Machine-learning estimates, not calculations

Formula  Method  Remark  Work of separation [J/m²]
cubic Fe3O4(100)/orthorhombic VB(010) junction  estimated r²SCAN+rVV10  -  4.65
tetragonal TaO2(100)/trigonal CaMg2Bi2(10-11) junction  estimated r²SCAN+rVV10  this method failed a lab check: work of separation  0.63
trigonal Ti6O(10-10)/cubic Cu(100) junction  estimated r²SCAN+rVV10  -  3.6
cubic Bi2Ru2O7(111)/rhombohedral HgIn(10-14) junction  estimated r²SCAN+rVV10  -  1.42
I-42d ZnSnP2(110) on F-43m ThNiSn(110)  estimated r²SCAN+rVV10  -  1.86
TiSi2(010) [Fddd]/tetragonal TaP(001) junction  estimated r²SCAN+rVV10  -  4.12
hexagonal LaGa2(0001)/cubic NdZn(100) junction  estimated r²SCAN+rVV10  -  2.47
tetragonal Ti5Se4(100)/cubic Li(110) junction  estimated r²SCAN+rVV10  -  1.07